Estimates, from a fitted model

Table. ML-estimated forbidden gap [eV].
Ba3Cu3Sc3.92La0.08O12 (#140) is 2.61
V2GeO4 is 0.90
K2Li2GeS4 is 3.45
lithium palladium sulfide (Li2PdS2) is 1.50
Ba0.7Sr0.3CuSeF is 2.93
SrMg2Bi2 intermetallic is 0.44
ZnAu2Se4 is 1.00
CeIn3O0.12Se5.88 is 1.18
PmV2BO8 is 3.20
K24Mg6Ge3Sb16 is 0.83
Pr0.08Lu0.92PO4 is 8.48
magnesium beryllium oxide (Mg0.57Be0.43O) is 8.29
copper gallium indium telluride (CuGa0.79In0.21Te2) is 1.22
Nd9C4I8O is 0.68
silver scandium selenide (AgScSe2) is 1.35
sodium zirconium tin oxide (Na4Zr2Sn3O12) is 4.33